GaAsSb (Sb content 50%)/InAlAs (In content 25%) heterojunction, pseudomorphic on GaAs(001); ML-HSE06+SOC; estimated Eg(GaAs₀.₅Sb₀.₅): 0.85 eV